ML-HSE06 gives a V_Ag center in tetragonal SrAg₂O₂ [I4₁/amd, No. 141] (remark: further charges may be stable) an acceptor level (0/1-) above E_v of 0.34 eV.

ML-r2SCAN predicts that orthorhombic Ca₆MnAl₆Ag₂Pt [Amm2, No. 38] has a plasma frequency of 2.84 eV.

ML-r2SCAN gives rhombohedral La₂Ru₃Al [R-3m, No. 166] a modulus of rigidity of 29.4 GPa.

ML-r2SCAN predicts that amorphous Ti47Si37Mg16 oxynitride with 23% N (remark: a learned potential made the glass) has an estimated E_g (with band tails) of 2.16 eV.

ML-r2SCAN predicts that Sc3Zn7Cu2 [R-3m] has an estimated band gap of 0.00 eV.

ML-r2SCAN+rVV10 gives rhombohedral Cd₃Ga₂Se₆ [R3, No. 146] an electron effective mass of 0.154 m_0.

ML-r2SCAN predicts that Sr2Ca5Si3SnN10 [P2/m] (at 300 K) has an isotopically pure κ_ph of 2.29 W/(m·K).

ML-r2SCAN gives Mn in Al at 750 K a free energy change per solute atom on segregation from the bulk to grain boundaries of -0.09 eV.

ML-r2SCAN predicts that the Fe–Si antisite pair in monoclinic Ho₂FeSi₂ [C2/m, No. 12] (charge: 0) has a defect formation energy E_form of a closely spaced antisite pair of 2.02 eV.

ML-r2SCAN gives rhombohedral CaY₂TiO₆ [R3, No. 146] a hole effective mass of 5.4 m_0.

ML-r2SCAN predicts that the (201) surface of Zr4RhPd [Cmmm] has a work function of 3.81 eV.

ML-r2SCAN predicts that amorphous Fe42B33Ta12Cu13 (remark: a learned potential made the glass) has a formation energy relative to the pure elements of -0.02 eV/atom.